Surrogate-model predictions

When substitutional Se on the O sublattice next to the O vacancy in m-HfO2 is calculated with ML-HSE06 (remark: shallow levels aren't counted), the transition level below conduction band (+1/0) is 1.44 eV.